In addition, the ML-estimated Debye temperature θ_D of BiLiTe2 is 170 K.
Co4Sr3BaO12 has an ML-estimated band gap of 0.99 eV.
Property summary for Cd7Se2S5: ML-estimated high-frequency dielectric constant, 5.4.
EuBr3 features an ML-estimated band gap of 2.55 eV.
At 300 K, Ba2Si2CaSO10 has an ML-estimated band gap of 6.99 eV.
The ML-estimated transverse sound velocity v_T of ZnTiSi2Sb2 lies near 3768 m/s.
entry: Ni2Y2Pr | ML-estimated shear modulus G | 16.3 gigapascals
Per our discussion, ZnSnP1.84As0.16 has an ML-estimated thermal conductivity of 6.8 W/m·K.